A fitted model's guesses for possibly hypothetical materials.

ML-r2SCAN+rVV10 with HSE06 band edges gives Pb-terminated tetragonal perovskite-type PbTiO3(100) with a RuAl(110) overlayer a Schottky barrier height for electrons of 1.08 eV.
an ML model of a dielectric-dependent hybrid with spin–orbit coupling predicts that the SrZrO3/LaGaxSc1−xO3 (x = 0.75) heterojunction (substrate: SrSn0.5Ti0.5O3(001)) (remark: this method failed a lab check) has a valence-band offset (SrZrO3 minus LaGa0.75Sc0.25O3) of -0.43 eV.
ML-r2SCAN+rVV10 gives hexagonal Co(0001) with a hexagonal Ru(10-11) overlayer (remark: this method failed a lab check) an ideal work of separation of 5.29 J/m^2.
ML-r2SCAN+rVV10 predicts that hexagonal MoTe2(0001) with a cubic Nb3Ge(100) overlayer, lattice match 2 (remark: this method failed a lab check) has an ideal work of separation of 1.32 J/m^2.